Machine-learning estimates, not calculations

Within ML-r2SCAN, migration of interstitial H in LaAlO3 (R-3c) (rhombohedral, charge +1) is found to have a kinetic barrier to long-range diffusion of 0.81 eV.
An extra N atom between lattice sites next to Sr occupying one Zr site in m-ZrO2 was studied in ML-predicted HSE06 (remark: shallow levels aren't counted), where its ε(+3/+1) − E_V equals 0.8 eV.
Within ML-predicted HSE06, a nearest-neighbor pair of a Se atom occupying an O site and Al at a Mg site in MgO (Fm-3m) is found to have a binding energy (attraction positive) for Al_Mg(+1) + Se_O(+1) → Al_Mg–Se_O(+2) of -0.23 eV.
Within ML-estimated HSE06, diffusion of interstitial vanadium in wurtzite zinc monoxide (P63mc) (charge state +5) is found to have a migration barrier of 1.6 eV.